Approximate values from a learned model (not first-principles results)

an ML model of the study of adsorption in HSE06+D4 (starting from r²SCAN's structures) run on Ni2Mg (P-3m1), (10-11) surface finished: adsorption energy of C by HSE06+D4 = 1.8 eV
ML-r²SCAN run on Be4Ga3FeAg (F-43m) finished: estimated band gap = 0.0 eV
ML-GGA-PBEsol run on Mn6Al9Ge3Se7S7 (P4mm) finished: shear modulus = 23 GPa
ML-r²SCAN+rVV10 run on amorphous Pb42Ta40Ba18 oxide (remark: a learned potential made the glass) finished: formation energy = -2.6 eV/atom
ML-r²SCAN+rVV10 run on MgCl2(0001) [P-3m1]/Ga4Sn3O12(01-1) [P-1] interface (remark: this method failed a lab check) finished: work of separation = 0.2 J/m²
ML-r²SCAN with HSE06 band edges run on CaPb3/InAlAs2(001) contact (remark: this method failed a lab check) finished: electron barrier = 0.3 eV
ML-r²SCAN run on Ba4GeSe2 (I-42d) finished: static dielectric constant = 22
ML-r²SCAN with HSE06 band edges run on Ti2Pd/Si(110) contact, with Pt segregation (remark: this method failed a lab check) finished: electron barrier = 0.5 eV
ML-GGA-PBEsol run on Ta4GaC2 (Cmcm) finished: bulk modulus = 253 GPa
ML-r²SCAN run on Ru3SeS5 (P21) finished: formation energy = -0.7 eV/atom
ML-r²SCAN+rVV10 with HSE06 band edges run on TaC(100) [Fm-3m] on a Si2N2O(100) [Cmc21] substrate (remark: this method failed a lab check) finished: electron barrier = 3.7 eV
ML-r²SCAN run on amorphous Si83Ti11Y6 oxynitride with 25% N (remark: a learned potential made the glass) finished: formation energy = -2.4 eV/atom
ML-HSE run on BeZnSi2AsN3 (P-1) finished: electronic permittivity = 5.6
ML-r²SCAN+rVV10 run on Cs2Ag2PaTe4 (C2/m) finished: mean lattice thermal conductivity with one isotope of each element at 300 K by the Boltzmann equation in r2SCAN = 0.7 W/(m K)
ML-r²SCAN run on ScRh8 (I4/mmm) finished: bulk modulus = 240 GPa
ML-HSE run on CsBrCl (I4/mmm) finished: estimated band gap = 3.5 eV